At the ML-r²SCAN level, the (101) surface of BeGaF5 in Immm (from the bulk band edges) shows an ionization energy of 10.6 eV. At the ML-r²SCAN level, iron-nickel-strontium metallic glass (79 at.% Fe, 15 at.% Ni and 6 at.% Sr) (remark: a learned potential made the glass) shows a mass density of 7.2 g cm⁻³. According to ML-r2SCAN+rVV10, a fcc silver (100)/CaFe2O4-type strontium indate (001) junction, fit 3 (remark: this method failed a lab check) has a work per unit area to separate the interface into two free surfaces of 1.1 J/m2. At the ML-r²SCAN level, Zn3Ga2Y12S24 in I-4m2 (remark: without LO-TO splitting) shows a maximum zone-center phonon frequency (no LO-TO splitting) of 393 cm⁻¹. At the ML-r2SCAN+rVV10 level, an orthorhombic potassium trisulfide (110)/monoclinic AlWO4 (20-1) junction (remark: this method failed a lab check) shows a work per unit area to separate the interface into two free surfaces of 0.5 J/m2. At the ML-r2SCAN+rVV10 level, Na(110) on SiO2(0001) (quartz structure) (remark: this method failed a lab check) shows a reversible work per unit area to separate the interface into two free surfaces of 0.2 J/m2. According to ML-r2SCAN+rVV10, amorphous gallium-germanium-sulfur (38 at.% Ga, 40 at.% Ge and 22 at.% S) (remark: a learned potential made the glass) has a mass density of 4.7 g cm⁻³. At the ML-r²SCAN level, monoclinic CsOsO4F in C2/m shows a predicted VBM–CBM gap of 3.0 eV.